cubic O6RuSr2Ta in Fm-3m, #225; ML-r2SCAN; magnetisation: 0.10 T